Surrogate-model predictions

## 4H-SiC [P63mc, #186], nearest-neighbor B_{Si}–Hf_{C} pair
surrogate HSE06 hybrid DFT results
remark: shallow levels aren't counted
transition level above valence band (+2/+1): 0.35 eV

## HfO2 [Pca21], P on O's site next to Ti on Hf's site
ML-estimated HSE06 hybrid DFT results
remark: shallow levels aren't counted
transition level above valence band (+3/+1): 2.64 eV

## m-ZrO2, nearest-neighbor I_{O}–Li_{Zr} pair
estimated HSE06 hybrid DFT results
remark: shallow levels aren't counted
transition level above valence band (0/-2): 2.01 eV

## wurtzite GaN [P63mc], Mn on Ga's site next to Sr on Ga's site
ML-predicted HSE06 hybrid DFT results
remark: shallow levels aren't counted
transition level above valence band (+1/0): 0.85 eV

## rutile SnO2 [P42/mnm], Cd on Sn's site next to K on Sn's site
surrogate HSE06 hybrid DFT results
remark: shallow levels aren't counted
transition level above valence band (0/-1): 0.91 eV

## Si, nearest-neighbor Pt_{Si}–Cl_{i} pair
ML-estimated HSE06 hybrid DFT results
remark: shallow levels aren't counted
transition level above valence band (0/-1): 0.93 eV

## corundum (Al2O3), nearest-neighbor As_{Al}–F_{i} pair
ML-estimated HSE06 hybrid DFT results
remark: shallow levels aren't counted
transition level above valence band (0/-1): 4.25 eV

## wurtzite BeO [P63mc, #186], nearest-neighbor Li_{Be}–Mg_{Be} pair
ML-HSE06 hybrid DFT results
remark: shallow levels aren't counted
transition level above valence band (0/-1): 1.31 eV

## hexagonal La2O3 [P-3m1], F on O's site next to interstitial Cr
estimated HSE06 hybrid DFT results
remark: shallow levels aren't counted
transition level above valence band (+1/0): 4.51 eV

## InGaZnO4 [P2/m], Ba on Ga's site next to Ti on In's site, an ordered alloy
estimated HSE06 hybrid DFT results
remark: shallow levels aren't counted
transition level above valence band (+2/+1): 0.54 eV

## AlN, nearest-neighbor Fe_{Al}–Li_{Al} pair
ML-predicted HSE06 hybrid DFT results
remark: shallow levels aren't counted
transition level above valence band (0/-1): 1.14 eV

## β-Ga2O3 [C2/m, #12], nearest-neighbor F_{O}–Mo_{Ga} pair
ML-HSE06 hybrid DFT results
remark: shallow levels aren't counted
transition level above valence band (+2/+1): 2.58 eV

## tungstenite (WS2) [P63/mmc, #194], nearest-neighbor Ge_{W}–Si_{S} pair
surrogate HSE06 hybrid DFT results
remark: shallow levels aren't counted
transition level above valence band (0/-1): 0.34 eV

## cubic In2O3, nearest-neighbor Ca_{In}–C_{i} pair
surrogate HSE06 hybrid DFT results
remark: shallow levels aren't counted
transition level above valence band (+3/+1): 2.36 eV